Na3PO3S (space group R3c), neutral P vacancy defect, P-rich regime | ML-DFT (r2SCAN) | formation enthalpy: 8.51 eV
RbNaHfTeSe2 (space group Cmcm), neutral Na vacancy defect, Na-rich regime | ML-r²SCAN+rVV10 | formation enthalpy: 2.07 eV
Ni3Al2Ge (space group P63/mmc), neutral Al vacancy defect, Al-rich regime | ML-DFT (r2SCAN) | formation enthalpy: 2.33 eV
BiAsSe3 (space group R-3), neutral Bi vacancy defect, Bi-rich regime | ML-DFT (r2SCAN) | formation enthalpy: 2.18 eV
GaYN2 (space group P-4m2), neutral Ga vacancy, Ga-rich | ML-DFT (r2SCAN) | formation enthalpy: 5.47 eV
IrSbSe (space group Pca21), neutral Se vacancy defect, Se-rich regime | ML-DFT (r2SCAN) | formation enthalpy: 3.87 eV
KDyCO4 (space group Pnma), neutral O vacancy defect, O-rich regime | ML-DFT (r2SCAN) | formation enthalpy: 4.99 eV
CaMg3Rh (space group P21/m), neutral Mg vacancy, Mg-rich | ML-DFT (r2SCAN) | formation enthalpy: 1.12 eV
CsInSb4 (space group Fdd2), neutral Cs vacancy defect, Cs-rich regime | ML-DFT (r2SCAN) | formation enthalpy: 2.55 eV
CaSc5N6 (space group C2/m), neutral N vacancy, N-rich | ML-DFT (r2SCAN) | formation enthalpy: -0.15 eV
double perovskite Y2NiRuO6, neutral Ni vacancy defect, Ni-rich regime | ML-r²SCAN+U | formation enthalpy: 2.05 eV
Y5P4 (space group Cmce), neutral P vacancy defect, P-rich regime | ML-DFT (r2SCAN) | formation enthalpy: 4.31 eV